1. tetragonal Ge5Pt3Sc7Ti28Y23 [P4/mmm, No. 123]: ML-r²SCAN ρλ along the most favorable axis 25 ×10⁻¹⁶ Ω m²
2. orthorhombic Al3La5Pd2 [Cmcm, No. 63]: ML-r²SCAN ρλ along the most favorable axis 26 ×10⁻¹⁶ Ω m²
3. monoclinic Ca3CrMn [C2/m, No. 12]: ML-r²SCAN ρλ along the most favorable axis 27 ×10⁻¹⁶ Ω m²
4. Zr27Sc3V4Fe2 [R-3m]: ML-r²SCAN ρλ along the most favorable axis 23 ×10⁻¹⁶ Ω m²
5. Ag5In6Al [C2/m]: ML-r²SCAN ρλ along the most favorable axis 10 ×10⁻¹⁶ Ω m²
6. orthorhombic Ca6CuPd2 [Pmn21, No. 31]: ML-r²SCAN ρλ along the most favorable axis 27 ×10⁻¹⁶ Ω m²
7. orthorhombic Co2Se [Cmcm, No. 63]: ML-r2SCAN+rVV10 ρλ along the most favorable axis 11 ×10⁻¹⁶ Ω m²
8. tetragonal Ge3Y2 [P4/mbm, No. 127]: ML-r²SCAN ρλ along the most favorable axis 20 ×10⁻¹⁶ Ω m²
9. tetragonal NbP4Pt4Zr4 [I4/m, No. 87]: ML-r²SCAN ρλ along the most favorable axis 18 ×10⁻¹⁶ Ω m²
10. Sr6Pr5Tl3Zn6Ag16 [Immm]: ML-r²SCAN ρλ along the most favorable axis 18 ×10⁻¹⁶ Ω m²
11. orthorhombic Al5Hf2Ni3 [Cmc21, No. 36]: ML-r²SCAN ρλ along the most favorable axis 9 ×10⁻¹⁶ Ω m²
12. V6Zn3Ni9Ag5Mo [Cm]: ML-r²SCAN ρλ along the most favorable axis 16 ×10⁻¹⁶ Ω m²
13. orthorhombic Ge6Ir3La17Nb2 [Cmcm, No. 63]: ML-r²SCAN ρλ along the most favorable axis 32 ×10⁻¹⁶ Ω m²
14. orthorhombic Ni2SbSc3Zr3 [Immm, No. 71]: ML-r²SCAN ρλ along the most favorable axis 16 ×10⁻¹⁶ Ω m²
15. Ta5VNi3Mo8 [Iba2]: ML-r²SCAN ρλ along the most favorable axis 13 ×10⁻¹⁶ Ω m²
16. rhombohedral PSb3Se4Y8 [R-3m, No. 166]: ML-r2SCAN+rVV10 ρλ along the most favorable axis 20 ×10⁻¹⁶ Ω m²